All values below are estimates from a machine-learned model of what the named method would give, not calculations or measurements. Some random noise has been added.

With ML-predicted DFT-r2SCAN, the solute segregation energy (energy with the dopant at its preferred interface site less that with it in the semiconductor) for the Sc2Pt/Si(111) heterointerface hosting the Zr_i defect (remark: an idealized interface) is -0.5 eV.
ML-predicted DFT-r2SCAN puts the interfacial segregation energy for TaNi2Ga (relaxed from COD 1522471) on Si(110) with one Zn atom in place of a host Si atom at the interface (remark: an idealized interface) at -2.0 eV.
Modelling Li at an interstitial site located at the Si(110)/NbGe2 boundary (remark: an idealized interface) with ML-predicted DFT-r2SCAN, one finds that the minimum segregation energy (interface minus semiconductor interior, at the most favourable site) is -0.8 eV.
If you need the segregation energy (energy change on moving the dopant from inside the semiconductor to its most stable interface site) for Bi occupying one Ge site at the Ge(110) face beneath a layer of VSi2 (remark: an idealized interface), ML-predicted DFT-r2SCAN gives -1.5 eV.
With exchange and correlation described by ML-predicted DFT-r2SCAN, the bulk-to-interface transfer energy (dopant energy at the best interface site minus that in the semiconductor) for an extra Ni atom between lattice sites at the interface of Si(100) with an overlayer of Al2O3 (remark: an idealized interface; a learned potential made the glass) is -0.4 eV.
Q: What is the ML-predicted DFT-r2SCAN segregation energy (energy change on moving the dopant from inside the semiconductor to its most stable interface site) for one Co atom in an interstitial position placed at the Ta0.9Nb0.1O2.5-on-Si(100) interface (remark: an idealized interface; a learned potential made the glass)? A: -0.6 eV.
With ML-predicted DFT-r2SCAN, the segregation energy for the BaGe6/Si(110) interface with Ge occupying one Si site (remark: an idealized interface) is 0.4 eV.
According to ML-predicted DFT-r2SCAN, the interfacial segregation energy for Sn on a host lattice site at the interface that Si(110) forms with NbGe2 (remark: an idealized interface) equals about -0.74 eV.
The ML-predicted DFT-r2SCAN functional places the interface segregation energy (referenced to the dopant inside the semiconductor, negative if the best interface site attracts it) for the TiPdGe/SiGe(100) interface with a single Cr interstitial (remark: an idealized interface) at -2.26 eV.
Method: ML-predicted DFT-r2SCAN; property: dopant segregation energy (best interface site relative to the semiconductor interior, negative if the interface is preferred); structure: the S interstitial sitting between the ZrOs film and the Si(100) surface (remark: an idealized interface); value: -2.3 eV.
For the Hf interstitial at an interface site in the HfO2/Ge(100) stack (remark: an idealized interface; a learned potential made the glass), ML-predicted DFT-r2SCAN gives the segregation energy (negative when the best interface site is more stable than a site inside the semiconductor) as about -7.1 eV.
[ML-predicted DFT-r2SCAN] The solute segregation energy (energy with the dopant at its preferred interface site less that with it in the semiconductor) for one Ru atom in an interstitial position at the junction of NbAl3 and Si(100) (remark: an idealized interface) is -2.0 eV.
According to ML-predicted DFT-r2SCAN, the interface segregation energy (referenced to the dopant inside the semiconductor, negative if the best interface site attracts it) for LaB6 on Si(111) with one Zn atom in place of a host Si atom at the interface (remark: an idealized interface) equals -1.23 eV.
The ML-predicted DFT-r2SCAN prediction for the segregation energy (best interface site versus semiconductor bulk, negative values favour pile-up) of Bi on the Si sublattice sitting between the Bi (arsenic type) film and the Si(100) surface (remark: an idealized interface) is -1.42 eV.
Estimated interface segregation energy (lowest-energy interface site minus semiconductor bulk site) for the Al interstitial at the Si(100) face beneath a layer of ScRh3 (remark: an idealized interface) (ML-predicted DFT-r2SCAN): about -3.0 eV.
In this work, the dopant segregation energy for an interface between Al0.5Ca0.5O0.91N0.23 and Si3Ge(001) containing the H_i defect (remark: an idealized interface; a learned potential made the glass) at the ML-predicted DFT-r2SCAN level is -0.56 eV.
